# Properties predicted by machine learning for known or invented materials (not calculations)

[ML-r2SCAN+D3] a-GeAsSbSe (atomic ratio Ge:As:Sb:Se = 8:7:10:75) (remark: a learned potential made the glass): ΔE_form = -0.06 eV atom⁻¹
[ML-r2SCAN+D3] a-AlGeSeS (atomic ratio Al:Ge:Se:S = 7:28:54:11) (remark: a learned potential made the glass): ΔE_form = -0.30 eV atom⁻¹
[ML-r²SCAN] a-Y–Si–O–N (24.8 at.% Y, 16.6 at.% Si, 35.2 at.% O and 23.4 at.% N) (remark: a learned potential made the glass): ΔE_form = -2.65 eV atom⁻¹
[ML-r²SCAN] a-La–Ta–Si–O (28.6 at.% La, 5.9 at.% Ta, 2.6 at.% Si and 62.9 at.% O) (remark: a learned potential made the glass): ΔE_form = -3.42 eV atom⁻¹
[ML-r²SCAN] a-Al–Ti–Si–O (17 at.% Al, 11.6 at.% Ti, 7.6 at.% Si and 63.8 at.% O) (remark: a learned potential made the glass): ΔE_form = -3.05 eV atom⁻¹
[ML-r²SCAN] amorphous Si81Mg14Al5 oxide (remark: a learned potential made the glass): ΔE_form = -2.92 eV atom⁻¹
[ML-r2SCAN+D3] a-GeAsSeS (atomic ratio Ge:As:Se:S = 28:22:21:29) (remark: a learned potential made the glass): ΔE_form = -0.12 eV atom⁻¹
[ML-r²SCAN] amorphous Si59Sc19Y13Al9 oxynitride with 23% N (remark: a learned potential made the glass): ΔE_form = -2.71 eV atom⁻¹
[ML-r2SCAN+D3] a-GaGeSiSe (atomic ratio Ga:Ge:Si:Se = 12:7:24:57) (remark: a learned potential made the glass): ΔE_form = -0.34 eV atom⁻¹
[ML-r²SCAN] amorphous As90Sr10 oxynitride with 37% N (remark: a learned potential made the glass): ΔE_form = -1.32 eV atom⁻¹
[ML-r2SCAN+D3] a-SbSe (atomic ratio Sb:Se = 27:73) (remark: a learned potential made the glass): ΔE_form = -0.07 eV atom⁻¹
[ML-r²SCAN] a-Sc–Ta–O–N (18.4 at.% Sc, 16.3 at.% Ta, 59.5 at.% O and 5.9 at.% N) (remark: a learned potential made the glass): ΔE_form = -2.98 eV atom⁻¹
[ML-r²SCAN] a-Sc–Si–Y–O (14.2 at.% Sc, 12.7 at.% Si, 10.5 at.% Y and 62.5 at.% O) (remark: a learned potential made the glass): ΔE_form = -3.45 eV atom⁻¹
[ML-r²SCAN] amorphous La52Si42Sc6 oxide (remark: a learned potential made the glass): ΔE_form = -3.44 eV atom⁻¹
[ML-r²SCAN] a-Si–Sr–Sc–O (17.6 at.% Si, 13.3 at.% Sr, 8.2 at.% Sc and 60.9 at.% O) (remark: a learned potential made the glass): ΔE_form = -3.26 eV atom⁻¹
[ML-r²SCAN] a-Si–Al–Ta–O (29.3 at.% Si, 3.4 at.% Al, 1 at.% Ta and 66.3 at.% O) (remark: a learned potential made the glass): ΔE_form = -2.93 eV atom⁻¹